Estimated by a model fitted to DFT

HfO2 in Pca21, C hopping via vacancies, polar orthorhombic, on Hf's site, paired with a vacancy of Hf, charge -4; ML-estimated r2SCAN; rate-limiting migration barrier 3.02 eV
SiC in F-43m, S atom at an interstitial site with charge -2, 3C; ML-HSE06; migration enthalpy 1.91 eV
TiO2 in I41/amd, migration of interstitial Zn, anatase, charge 0; surrogate HSE06; rate-limiting migration barrier 0.72 eV
BN in P63/mmc, interstitial Cr atom in charge state +2, hexagonal; ML-estimated HSE06; kinetic barrier to long-range diffusion 0.51 eV
Si in Fd-3m, 0 state of the Cr_Si–V_Si complex, diamond-cubic; surrogate r2SCAN; rate-limiting migration barrier 1.48 eV
WS2 in P63/mmc, diffusing Be interstitials with charge +2, bulk 2H; ML-r2SCAN; rate-limiting migration barrier 0.59 eV
fcc Au, C_Au–V_Au pair; estimated r2SCAN; kinetic barrier to long-range diffusion 0.26 eV
SiO2 in P3221, interstitially diffusing B carrying total charge 0, α-quartz; ML-estimated r2SCAN; energy barrier for diffusion (excluding formation) 2.28 eV